Machine-learning estimates, not calculations

cubic BaMoO3(110)/CsCl-type TbZn(110) junction by ML-estimated r²SCAN+rVV10 => work of separation 2.17 J/m^2
CsCl-type YbIn(110)/CsCl-type TlCl(100) junction by ML-estimated r²SCAN+rVV10 (remark: this method failed a lab check: work of separation) => work of separation 0.77 J/m^2
Pnma PdSi(011) on P4/mbm Hf3Si2(100) by ML-estimated r²SCAN+rVV10 => work of separation 3.36 J/m^2
cubic KZnF3(100)/cubic NbRuSb(100) junction by ML-estimated r²SCAN+rVV10 => work of separation 0.99 J/m^2
Fm-3m SrF2(111) on P-3m1 CaMg2Bi2(0001) by ML-estimated r²SCAN+rVV10 => work of separation 0.62 J/m^2
cubic BeS(100)/cubic K2SnCl6(100) junction by ML-estimated r²SCAN+rVV10 => work of separation 0.52 J/m^2
hexagonal MgB2(10-11)/tetragonal TiH2(101) junction by ML-estimated r²SCAN+rVV10 => work of separation 2.3 J/m^2
F-43m CdS(110) on P42/mnm GeO2(110) by ML-estimated r²SCAN+rVV10 => work of separation 0.39 J/m^2
Nb(110) on ZnWO4(010) (wolframite structure) by ML-estimated r²SCAN+rVV10 (remark: this method failed a lab check: a work of adhesion's change between two substrates) => work of separation 2.1 J/m^2
pyrite-type CuS2(110)/bcc Nb(110) junction by ML-estimated r²SCAN+rVV10 => work of separation 4.06 J/m^2
orthorhombic Pt2Ge3(100)/cubic SrMg(110) junction by ML-estimated r²SCAN+rVV10 => work of separation 2.52 J/m^2
bcc V(110)/cubic ZnS(110) junction by ML-estimated r²SCAN+rVV10 (remark: this method failed a lab check: work of separation) => work of separation 2.58 J/m^2
cubic RuAl(110)/cubic V3Si(110) junction by ML-estimated r²SCAN+rVV10 => work of separation 4.63 J/m^2
fcc Cu(111)/cubic LaS(100) junction by ML-estimated r²SCAN+rVV10 => work of separation 1.72 J/m^2
C15 YRh2(110)/Chevrel-phase Mo3Te4(01-12) junction by ML-estimated r²SCAN+rVV10 => work of separation 1.92 J/m^2
Pm-3m ScPt(110) on R-3m MgCN2(11-20) by ML-estimated r²SCAN+rVV10 (remark: this method failed a lab check: work of separation) => work of separation 1.1 J/m^2